Machine-learning estimates, not calculations

ML-HSE06 hybrid DFT run on HfO2 (space group Pca21), interstitial Cr next to interstitial Cu (remark: shallow levels aren't counted) finished: transition level above valence band (+2/+1) = 3.53 eV